| crystal | space group | method | conduction spin splitting [meV] |
|---|---|---|---|
| Be2RaBa3O8 | #12 | ML-r²SCAN with spin–orbit coupling | 0.0 |
| MgCa2Ba2As10O30 | #44 | ML-r²SCAN with spin–orbit coupling | 0.0 |
| InLaCs2Br6 | #14 | ML-r²SCAN with spin–orbit coupling | 0.0 |
| RbYF4 | C2/c | ML-r²SCAN with spin–orbit coupling | 0.0 |